Estimates for ideal, clean interfaces

crystal  functional  remark  work of separation [J/m²]
Al(110)/CoCr2O4(110) interface  ML-estimated r2SCAN+rVV10  this method failed a lab check: work of separation  2.68
P63/mmc Ru(10-10) on P63/mmc AuSn(10-11)  ML-estimated r2SCAN+rVV10  -  3.17
Pm-3m RuAl(110) on Imma Zn2SnO4(001) [spinel (100)]  ML-estimated r2SCAN+rVV10  this method failed a lab check: work of separation  1.95
Pb(001) on ZrSiO4(101) (zircon structure)  ML-estimated r2SCAN+rVV10  this method failed a lab check: a work of adhesion's change between two substrates  0.76
Fm-3m Co2MnSi(111) on Pm-3n V3Si(100)  ML-estimated r2SCAN+rVV10  -  4.9
HoRh(100)/Pd3S(111) interface  ML-estimated r2SCAN+rVV10  -  3.5
Ni2In3(10-10)/InOF(100) interface  ML-estimated r2SCAN+rVV10  this method failed a lab check: work of separation  1.79
Al(110)/Ta(111) interface  ML-estimated r2SCAN+rVV10  -  4.54
ZnAl2Te4(100)/CrN(100) interface  ML-estimated r2SCAN+rVV10  -  0.58
Cu(111)/TaS3(10-2) interface  ML-estimated r2SCAN+rVV10  -  0.98
monoclinic HfZrO4(001) [ferroelectric hafnia (100)]/ScAlN2(010) [wurtzite (10-10)] interface  ML-estimated r2SCAN+rVV10  -  2.11
Pm-3m HfRu(111) on Pm-3n V3Sb(111)  ML-estimated r2SCAN+rVV10  -  4.65